Hf2S5 [C2/m], (31-1) surface / ML-r²SCAN+rVV10 / E_vac − E_VBM 6.07 eV
SmThO2N [P-3m1], (11-20) surface / ML-r²SCAN+rVV10 (remark: 4f levels left out) / E_vac − E_VBM 3.75 eV
silver indium selenide [I-42d], (110) surface plane / ML-r2SCAN meta-GGA / E_vac − E_VBM 5.81 eV
calcium magnesium silicide [Pnma], (001) surface plane / ML-r2SCAN meta-GGA / E_vac − E_VBM 2.54 eV
C4H2OS4 [P21/c], (010) surface / ML-r²SCAN+rVV10 / E_vac − E_VBM 5.46 eV
Fe1 S1 [P42/mnm], (100) surface plane / ML-r2SCAN meta-GGA / E_vac − E_VBM 5.41 eV
NaY2AgO4 [P21], (30-4) surface / ML-r2SCAN meta-GGA / E_vac − E_VBM 4.47 eV
Li7BiSe2 [I4/mmm], (001) surface / ML-r2SCAN meta-GGA / E_vac − E_VBM 3.44 eV
Bi2 O4 Zn1 [P21/c], (100) surface plane / ML-r2SCAN meta-GGA / E_vac − E_VBM 5.21 eV
As4 Be2 Si1 Sn1 [I-4], (130) surface plane / ML-r²SCAN+rVV10 / E_vac − E_VBM 5.24 eV
B2 O6 Pb1 Pd1 [R-3], (10-11) surface plane / ML-r2SCAN meta-GGA / E_vac − E_VBM 5.98 eV
weberite-type Y3TaO7 [C2221], (110) surface plane / ML-r2SCAN meta-GGA / E_vac − E_VBM 6.43 eV